# Learned estimates of DFT results

- Ga32Se48Si20 glass: an ML model of a learned potential density ρ 4.15 g/cc
- amorphous Sb21Si11Ca40Se28: an ML model of a learned potential density ρ 4.16 g/cc
- Si0.55Mg0.3Ta0.15O1.775 glass: an ML model of a learned potential density ρ 3.39 g/cc
- As47Pb24Se22Te7 glass: an ML model of a learned potential density ρ 5.21 g/cc
- amorphous Mg31Al28La23Si18 oxide: an ML model of a learned potential density ρ 3.87 g/cc
- Sc0.44Si0.44La0.12OxNy glass (N/(N+O) = 0.23): an ML model of a learned potential density ρ 3.73 g/cc
- amorphous Al33Ta32As18Mg17 oxide: an ML model of a learned potential density ρ 4.92 g/cc
- amorphous As33Ge8Te45Se14: an ML model of a learned potential density ρ 5.04 g/cc
- Si0.63La0.29Ti0.08OxNy glass (N/(N+O) = 0.36): an ML model of a learned potential density ρ 4.05 g/cc
- As3Ge29Te68 glass: an ML model of a learned potential density ρ 5.31 g/cc
- Sb38Se29Si23Te10 glass: an ML model of a learned potential density ρ 4.67 g/cc
- Ge14S20Se66 glass: an ML model of a learned potential density ρ 3.59 g/cc
- amorphous Si40Mg33Sc24Ti3 oxynitride with 23% N: an ML model of a learned potential density ρ 3.05 g/cc
- As29S44Se6Si21 glass: an ML model of a learned potential density ρ 2.54 g/cc
- Si0.82La0.15Sc0.03OxNy glass (N/(N+O) = 0.12): an ML model of a learned potential density ρ 3.03 g/cc
- Si0.64Ti0.36OxNy glass (N/(N+O) = 0.07): an ML model of a learned potential density ρ 2.74 g/cc
- Al0.44Y0.34Si0.22O1.61 glass: an ML model of a learned potential density ρ 3.64 g/cc
- Al0.46Si0.45La0.09O1.725 glass: an ML model of a learned potential density ρ 2.90 g/cc
- As45S55 glass: an ML model of a learned potential density ρ 3.08 g/cc
- amorphous Ta68S22Sc10 oxide: an ML model of a learned potential density ρ 5.55 g/cc
- Ga16Se84 glass: an ML model of a learned potential density ρ 4.28 g/cc
- amorphous Ge39Ga15S46: an ML model of a learned potential density ρ 3.72 g/cc
- Sc0.5Ge0.26Al0.24O1.63 glass: an ML model of a learned potential density ρ 3.66 g/cc
- amorphous Si84Al16 oxynitride with 29% N: an ML model of a learned potential density ρ 2.57 g/cc
- amorphous Al56As44 oxide: an ML model of a learned potential density ρ 3.29 g/cc
- Ge29Se55Si16 glass: an ML model of a learned potential density ρ 3.98 g/cc
- Al14Ge34S12Te40 glass: an ML model of a learned potential density ρ 4.71 g/cc
- Si0.36Al0.34Mg0.3O1.53 glass: an ML model of a learned potential density ρ 2.63 g/cc
- Si0.87Ti0.07Mg0.06OxNy glass (N/(N+O) = 0.33): an ML model of a learned potential density ρ 2.63 g/cc
- Ge54S43Sb3 glass: an ML model of a learned potential density ρ 3.82 g/cc
- Ge4Sb6Se5Te85 glass: an ML model of a learned potential density ρ 5.79 g/cc
- amorphous La41Ta33Sb26 oxynitride with 8% N: an ML model of a learned potential density ρ 6.09 g/cc